Estimates, from a fitted model

For each compound: ML-estimated indentation hardness [gigapascals]; ML-estimated volume per atom [Å³]; ML-estimated highest zone-centre phonon frequency [cm⁻¹]; ML-estimated thermal conductivity κ [W/(m K)]; ML-estimated formation enthalpy [eV atom⁻¹]
Nb0.7Zr0.3B2, 24.6, 9.29, 820, 90, -0.85
Ti0.82Nb0.01Ta0.09Al1.08, 4.44, 16.28, 360, 24, -0.40
ZrFeNi3Ge3, 6.0, 13.68, 320, 5.1, -0.48
VBN, 22.0, 8.21, 900, 39, -0.98
Ga0.01Si0.99C, 29.3, 10.37, 880, 230, -0.35
Ti2CSe, 7.0, 13.44, 590, 21, -1.21
SiPd3, 4.63, 13.99, 330, 10, -0.62
LuCe3Si12 (space group #221), 4.64, 18.04, 390, 18, -0.51
YSr2LiGe2, 2.97, 26.4, 300, 1.4, -0.71
Al4GeC4, 9.7, 11.73, 860, 11, -0.15
TaNbCoPW, 12.1, 14.39, 410, 6.5, -0.56
NbV2, 4.52, 15.34, 340, 14, -0.09
LaB2, 11.8, 14.05, 640, 30, -0.55
AuSnTe, 2.31, 25.6, 130, 17, -0.18
Li0.08Na4.92GaGe2, 1.88, 26.3, 300, 1.0, -0.24
CuSi9Co10, 10.2, 11.31, 450, 22, -0.43